Neural-network predictions for possibly hypothetical materials (not simulated directly)

| Crystal | Symmetry | Theory | Interband ε2 (3 eV) |
|---|---|---|---|
| hexagonal Mo3RhC2 | P63/mmc | ML-r2SCAN | 20.9 |
| hexagonal Ti6PdAs2 | P-62m | ML-r2SCAN | 15.4 |
| SrPdO(CuO4) | C2/c | ML-r2SCAN | 5.39 |
| hexagonal Rh3PtGa3Sn2 | P-62m | ML-r2SCAN | 12.5 |